Machine-learning estimates, not calculations

When P6/mmm ThIr5(10-10) on P63mc CdSe(10-10) is calculated with estimated r²SCAN+rVV10 (remark: this method failed a lab check: work of separation), the work of separation is 1.88 J/m².
We ran estimated r²SCAN+rVV10 on a V2AlC(0001) (P63/mmc)/Ti3Ge(101) (I-4) stack and found that its work of separation is 4.35 J/m².
We ran estimated r²SCAN+rVV10 on Pnnm Pd2B(010) on P42/mnm CrO2(100) and found that its work of separation is 1.49 J/m².
When Pm-3m LaSn3(110) on F-43m InP(110) is calculated with estimated r²SCAN+rVV10 (remark: this method failed a lab check: work of separation), the work of separation is 1.05 J/m².
When P-6m2 LiPd(10-11) on Fm-3m BaF2(111) is calculated with estimated r²SCAN+rVV10 (remark: this method failed a lab check: work of separation), the work of separation is 0.74 J/m².
We ran estimated r²SCAN+rVV10 on an Ir(111) (Fm-3m)/ZrSe3(001) (P21/m) stack (remark: this method failed a lab check: work of separation) and found that its work of separation is 1.48 J/m².
When a B(10-11) (R-3m)/BaAgSb(0001) (P63/mmc) stack is calculated with estimated r²SCAN+rVV10, the work of separation is 0.9 J/m².
When Pmmn CuTe(001) on Fm-3m Pd(111) is calculated with estimated r²SCAN+rVV10, the work of separation is 1.69 J/m².
When Im-3m Nb(100) on C2/m As2Te3(100) is calculated with estimated r²SCAN+rVV10 (remark: this method failed a lab check: work of separation), the work of separation is 3.59 J/m².
When a NbIr(101) (P4/mmm)/CsCuO(110) (Cmcm) stack is calculated with estimated r²SCAN+rVV10 (remark: this method failed a lab check: work of separation), the work of separation is 0.66 J/m².
When a NiSb(0001) (P63/mmc)/NbRh3(110) (Pm-3m) stack is calculated with estimated r²SCAN+rVV10, the work of separation is 4.17 J/m².
We ran estimated r²SCAN+rVV10 on a RbTbS2(10-14) (R-3m)/As2O5(100) (P212121) stack and found that its work of separation is 1.26 J/m².
We ran estimated r²SCAN+rVV10 on a B13C2(01-15) (R-3m)/BaSiO3(001) (P212121) stack (remark: this method failed a lab check: work of separation) and found that its work of separation is 1.21 J/m².
When P6/mmm ThNi2(10-11) on P4/mmm BaNb7O9(001) is calculated with estimated r²SCAN+rVV10, the work of separation is 1.67 J/m².
We ran estimated r²SCAN+rVV10 on an Ir4Si5(100) (P21/m)/NbRuSb(110) (F-43m) stack (remark: this method failed a lab check: work of separation) and found that its work of separation is 2.82 J/m².
When a SnF3(100) (Fm-3m)/Zn2SnO4(001) (Imma) [spinel (100)] stack is calculated with estimated r²SCAN+rVV10, the work of separation is 0.99 J/m².
We ran estimated r²SCAN+rVV10 on Fm-3m NiSi2(111) on Im-3m W(100) and found that its work of separation is 4.85 J/m².
When a CsCl(110) (Pm-3m)/PdSe2(001) (Pbca) stack is calculated with estimated r²SCAN+rVV10, the work of separation is 0.32 J/m².
We ran estimated r²SCAN+rVV10 on a CdBr2(0001) (P63mc) [4H polytype]/RbBr(100) (Fm-3m) stack and found that its work of separation is 0.19 J/m².
When an YGe(010) (Cmcm)/TiGe2(010) (Fddd) stack is calculated with estimated r²SCAN+rVV10, the work of separation is 2.14 J/m².
We ran estimated r²SCAN+rVV10 on a WSi2(001) (I4/mmm)/SrMg(111) (Pm-3m) stack and found that its work of separation is 2.41 J/m².
When P63/mmc Ho(10-10) on Im-3m W(111) is calculated with estimated r²SCAN+rVV10, the work of separation is 3.96 J/m².
We ran estimated r²SCAN+rVV10 on Pnma CoB(210) on F-43m SiGe(110) (remark: this method failed a lab check: work of separation) and found that its work of separation is 2.9 J/m².
When a NbP(001) (I41md)/Zr2Si(001) (I4/mcm) stack is calculated with estimated r²SCAN+rVV10, the work of separation is 4.72 J/m².